Estimated by a model fitted to DFT

Pm-3m MgPd(110) on Fm-3m LaTe(100)
functional: ML-estimated r2SCAN+rVV10
work of separation (WoS): 1.48 J/m^2

CaPtO3(110) (Cmcm) on top of ThOSe(001) (P4/nmm)
functional: ML-estimated r2SCAN+rVV10
work of separation (WoS): 1.35 J/m^2

Ti(0001) (P63/mmc) on top of NiS(11-20) (R3m)
functional: ML-estimated r2SCAN+rVV10
work of separation (WoS): 4.22 J/m^2

LaTe(100) (Fm-3m) on top of CsF(110) (Fm-3m)
functional: ML-estimated r2SCAN+rVV10
remark: this method failed a lab check: work of separation
work of separation (WoS): 0.66 J/m^2

BaNb4O6(001) (P4/mmm) on top of YMg(100) (Pm-3m)
functional: ML-estimated r2SCAN+rVV10
work of separation (WoS): 2.43 J/m^2

ZnO(11-20) (P63mc) on top of TmN(100) (Fm-3m)
functional: ML-estimated r2SCAN+rVV10
work of separation (WoS): 1.42 J/m^2

Pd16S7(110) (I-43m) on top of Ga4GeO8(20-1) (C2/m)
functional: ML-estimated r2SCAN+rVV10
remark: this method failed a lab check: work of separation
work of separation (WoS): 0.82 J/m^2

P-31c Ti3O(10-10) on Pnma Fe3C(110)
functional: ML-estimated r2SCAN+rVV10
work of separation (WoS): 3.52 J/m^2

Ag2F(10-10) (P-3m1) on top of NbIr(101) (P4/mmm)
functional: ML-estimated r2SCAN+rVV10
work of separation (WoS): 2.47 J/m^2

P21/m ZrS3(001) on Pa-3 PtAs2(110)
functional: ML-estimated r2SCAN+rVV10
work of separation (WoS): 0.44 J/m^2

MgB2(10-11) (P6/mmm) on top of NdCd(111) (Pm-3m)
functional: ML-estimated r2SCAN+rVV10
work of separation (WoS): 2.16 J/m^2

Cu(100) (Fm-3m) on top of SrCl2(111) (Fm-3m)
functional: ML-estimated r2SCAN+rVV10
remark: this method failed a lab check: work of separation
work of separation (WoS): 0.47 J/m^2